Estimated by a model fitted to DFT

Crystal & Symmetry & Case & Functional & Remark & Result \\
\hline
α-quartz SiO2 & - & Cu_Si-F_i pair & surrogate HSE06 & shallow levels aren't counted & ε(-2/-3) above the valence band maximum 4.54 eV \\
monoclinic hafnium oxide & P2$_{1}$/c & complex of a Na interstitial defect and a vanadium interstitial defect & surrogate DFT-HSE06 & shallow levels aren't counted & (4+/3+) charge transition level above the VBM 2.34 eV \\
HfZrO4 & Pc & nearest-neighbor pair of manganese replacing a hafnium atom and a Ga_Hf substitution, an ordered alloy & ML-predicted HSE06 & shallow levels aren't counted & ε(0/-1) referenced to the valence band edge 1.25 eV \\
beta-SiC & - & As on the Si sublattice and the C monovacancy side by side & surrogate HSE06 & shallow levels aren't counted & +3/+2 ionization level above the VBM 0.77 eV \\
diamond & - & first-neighbour pair formed by Ni at an interstitial site and the Na_i defect & ML-HSE06 & shallow levels aren't counted & location of ε(0/-1) above the valence band edge 5.09 eV \\
monoclinic ZrO2 & P21/c & Fe on the Zr sublattice in the first coordination shell of C on the O sublattice & ML-estimated HSE06 & shallow levels aren't counted & transition level above valence band (+6/+5) 0.24 eV \\
beta-Si3N4 & P63/m & complex of As at a site normally held by N and substitutional Ge on the Si site at nearest-neighbour separation & ML-HSE06 & shallow levels aren't counted & transition level above valence band (+1/0) 1.13 eV \\
wurtzite ZnO & - & nitrogen atom occupying an oxygen site paired with a nitrogen atom at an interstitial site & ML-predicted HSE06 & shallow levels aren't counted & +2/+1 thermodynamic level (from VBM) 0.9 eV \\
Si-I & - & nearest-neighbor pair of Se in place of one Si atom and a Ca_Si substitution & ML-estimated HSE06 & shallow levels aren't counted & transition level above valence band (+2/+1) 0.1 eV \\
wurtzite GaN & - & Sc on Ga's site next to interstitial Fe & ML-predicted HSE06 & shallow levels aren't counted & location of ε(+1/0) above the valence band edge 2.59 eV \\
zinc-blende InP & - & complex of Re in place of one In atom and interstitial Cr & ML-HSE06 & shallow levels aren't counted & energy of the +2/+1 transition above the valence band top 0.66 eV \\
alpha-Al2O3 & R-3c & nearest-neighbour pair of substitutional C on the Al site and Fe at a site normally held by Al & estimated HSE06 & shallow levels aren't counted & location of ε(+3/+2) above the valence band edge 0.16 eV \\
crystalline InGaZnO4, with Ga and Zn ordered in rows & - & Lu on Ga's site next to Na on In's site & ML-predicted HSE06 & shallow levels aren't counted & 0/-1 ionization level above the VBM 0.66 eV \\
anatase TiO2 & - & C atom occupying an O site paired with Zr replacing a Ti atom & ML-estimated HSE06 & shallow levels aren't counted & ε(+6/+4) − E_V 2.49 eV \\
rhombohedral LaAlO3 & - & substitutional N on the O sublattice beside Ge on the La site & ML-estimated HSE06 & shallow levels aren't counted & +1/0 level, VBM-referenced 1.61 eV \\
HfSiO4 & I41/amd & Mg on Si's site next to Y on Hf's site & ML-predicted HSE06 & shallow levels aren't counted & energy of the 0/-1 transition above the valence band top 0.96 eV \\
A-La2O3 & - & nearest-neighbour configuration of one Nb atom in place of a host La atom and substitutional Hf on the La site & estimated HSE06 & shallow levels aren't counted & +2/+1 charge-state transition energy above the VBM 3.79 eV \\
zinc-blende SiGe & F-43m & nearest-neighbor pair of a C interstitial and substitutional Sn on the Ge sublattice, an ordered alloy & ML-predicted HSE06 & shallow levels aren't counted & transition level for +1/0 relative to the VBM 0.15 eV \\
2H-WS2 & - & fluorine substituting for sulfur beside substitutional chlorine on the sulfur sublattice & ML-estimated HSE06 & shallow levels aren't counted & thermodynamic charge transition level (+2/+1) from the valence band 0.26 eV \\
wurtzite AlN & - & Ba on Al's site next to a vacancy of Al & ML-HSE06 & shallow levels aren't counted & energy of the -2/-3 transition above the valence band top 3.14 eV \\
diamond-cubic Ge & - & Se_Ge-Cu_i complex & surrogate HSE06 & shallow levels aren't counted & transition level above valence band (+3/+1) 0.4 eV \\
sphalerite ZnTe & - & Mn on Zn's site next to N on Te's site & estimated HSE06 & shallow levels aren't counted & E(-1/-2) − E_VBM 1.8 eV \\
β-Ga2O3 & - & iron interstitial beside lithium replacing a gallium atom & ML-HSE06 & shallow levels aren't counted & ε(+1/0) above the valence band maximum 1.12 eV \\
bixbyite In2O3 & - & N substituting for O next to a Li_i interstitial & estimated HSE06 & shallow levels aren't counted & ε(+3/+2) above the valence band maximum 1.13 eV \\
2H-MoS2 & P63/mmc & interstitial Cl next to interstitial Cu & ML-predicted HSE06 & shallow levels aren't counted & energy of the +2/+1 transition above the valence band top 0.41 eV \\
bulk 2H-WSe2 & - & nearest-neighbour pair of a single Cl atom replacing Se and an extra C atom between lattice sites & ML-predicted HSE06 & shallow levels aren't counted & thermodynamic +3/+2 level above the valence band 0.16 eV \\
bulk hexagonal BN & - & nearest-neighbor pair of interstitial Cu and a N atom occupying a B site & ML-predicted HSE06 & shallow levels aren't counted & +1/0 charge-state transition energy above the VBM 2.96 eV \\
wurtzite BeO & P63mc & Fe on Be's site next to Li on Be's site & ML-predicted HSE06 & shallow levels aren't counted & transition level above valence band (0/-1) 4.17 eV \\
Cu2O & Pn-3m & Cr_i defect adjacent to the Ti_Cu substitutional defect & surrogate HSE06 & shallow levels aren't counted & transition level above valence band (+1/0) 1.53 eV \\